# Neural-network predictions for possibly hypothetical materials (not first-principles results)

When Al3Ru4Sc2 (#164) is calculated with ML-HSE06 hybrid DFT, the estimated Eg is 0.00 eV.
When GeMg2Ni2O12Si3 (#2) is calculated with ML-HSE06 hybrid DFT, the estimated Eg is 5.31 eV.
When Fm-3m BaS(100) on F-43m ZnS(100) is calculated with ML-r2SCAN+rVV10 with HSE06 band edges, the VBO (film relative to the substrate) is -0.32 eV.
We ran ML-r2SCAN+U+rVV10 on Li2V3Si3O10 (C2/c) and found that its compression modulus is 117 GPa.
When C11H15Cl6IO3 (#4) is calculated with ML-r2SCAN+rVV10, the effective mass of holes is 11.9 m_0.
We ran ML-r2SCAN+rVV10 on 1L-BiOBr/Tl(10-10) and found that its energy per unit area to separate the interface into unrelaxed slabs is 0.31 J m⁻².
We ran ML-r2SCAN+rVV10 on Ga2P3Y (#9) and found that its isotropic average of the lattice thermal conductivity tensor at room temperature without isotopic disorder (phonon Boltzmann equation, r2SCAN meta-GGA) is 4.5 W/(m K).
We ran ML-r2SCAN meta-GGA on the (130) surface of CePO (Cmcm) and found that its surface energy γ is 0.68 J m⁻².